Output of a DFT surrogate

- rhombohedral Ti2CdP (titanium cadmium phosphide) (space group R-3m, rhombohedral), (0001) facet: ML-DFT (r2SCAN) adsorption energy of NH3 calculated with the r²SCAN functional -0.69 eV
- tetragonal Mn-Ir-Pd compound Mn5IrPd6 (space group P4/mbm, tetragonal), (101) facet: ML-DFT (r2SCAN) meta-GGA (r2SCAN) adsorption energy for *S -2.24 eV
- La4Zn9Ga2Sn2Ru4 (space group Pmm2), (100) surface: ML-DFT (r2SCAN) adsorption energy of CO calculated with the r²SCAN functional -2.02 eV
- monoclinic Sc-Zn-Ga compound ScZn2Ga (space group Cm, monoclinic), (010) facet: an ML model of the study of adsorption in HSE06+D4 (starting from r²SCAN's structures) hydrogen adsorption energy E_ads at the HSE06-D4 level -0.62 eV
- tetragonal W-Rh-Pd compound WRh2Pd (space group I4/mmm, tetragonal), (110) facet: an ML model of the study of adsorption in HSE06+D4 (starting from r²SCAN+rVV10's structures) oxygen adsorption energy E_ads at the HSE06-D4 level -0.85 eV
- monoclinic CuCoC4N4 (space group P21, monoclinic), (001) facet: ML-RPBE DFT-RPBE adsorption energy E_ads of H 0.24 eV
- cubic Mg-Ir-Al compound Mg2IrAl (space group F-43m, cubic), (100) facet: ML-RPBE COOH adsorption energy (RPBE) -1.32 eV
- orthorhombic TaO5 (tantalum oxide) (space group Cmcm, orthorhombic), (010) facet: an ML model of the study of adsorption in HSE06+D4 (starting from r²SCAN+rVV10's structures) HSE06-D4 adsorption energy of CO -0.52 eV
- Zr2Ti5N4 (space group P-3m1), (01-12) surface: an ML model of the study of adsorption in HSE06 (starting from r²SCAN's structures) HSE06 ΔE_ads(Cl) -3.02 eV
- tetragonal Zr3As (zirconium arsenide) (space group P42/n, tetragonal), (110) facet: ML-RPBE DFT-RPBE adsorption energy E_ads of H -0.89 eV
- HfSnS2 (space group P63/mmc), (10-11) surface: an ML model of the study of adsorption in HSE06+D4 (starting from r²SCAN's structures) sulfur adsorption energy E_ads at the HSE06-D4 level -1.14 eV
- tetragonal Pt-Co compound PtCo (space group P4/nmm, tetragonal), (102) facet: ML-RPBE OH adsorption energy (RPBE) 0.11 eV
- orthorhombic Ba-La-Pb-Pd compound Ba2LaPbPd4 (space group Pmmn, orthorhombic), (011) facet: an ML model of the study of adsorption in HSE06 (starting from r²SCAN's structures) HSE06 ΔE_ads(H) -0.50 eV
- monoclinic Sb5Ir2O12 (space group C2/m, monoclinic), (20-3) facet: ML-RPBE DFT-RPBE adsorption energy E_ads of N 1.61 eV
- orthorhombic Y2ZnGe3 (yttrium zinc germanide) (space group Pnma, orthorhombic), (101) facet: ML-DFT (r2SCAN) meta-GGA (r2SCAN) adsorption energy for *H -0.55 eV
- In2AuRh (space group I4/mmm), (112) surface: ML-DFT (r2SCAN) adsorption energy of NH3 calculated with the r²SCAN functional -0.66 eV
- cubic GdPt6Ge (gadolinium platinum germanide) (space group Fm-3m, cubic), (210) facet: ML-DFT (r2SCAN) adsorption energy of NH2 calculated with the r²SCAN functional -0.66 eV
- monoclinic Li2MgTiO4 (lithium magnesium titanium oxide) (space group C2, monoclinic), (100) facet: ML-RPBE DFT-RPBE adsorption energy E_ads of O 2.81 eV
- orthorhombic Ti-Pd compound TiPd2 (space group Cmmm, orthorhombic), (010) facet: ML-DFT (r2SCAN) meta-GGA (r2SCAN) adsorption energy for *C 2.28 eV
- Ni3AuIn (space group Fmmm), (110) surface: ML-RPBE DFT-RPBE adsorption energy E_ads of H -0.44 eV
- Co3NiSi4 (space group Pm), (302) surface: ML-RPBE DFT-RPBE adsorption energy E_ads of S -1.24 eV
- Hf3PdSb7 (space group Pmm2), (100) surface: ML-DFT (r2SCAN) meta-GGA (r2SCAN) adsorption energy for *O -1.51 eV
- tetragonal Sr-Ag-In compound Sr2AgIn8 (space group P4/mmm, tetragonal), (301) facet: an ML model of the study of adsorption in HSE06 (starting from r²SCAN's structures) E_ads of CO (HSE06) -0.44 eV
- tetragonal CuSiSb2 (space group I-42d, tetragonal), (110) facet: ML-DFT (r2SCAN) adsorption energy of H2O calculated with the r²SCAN functional -0.54 eV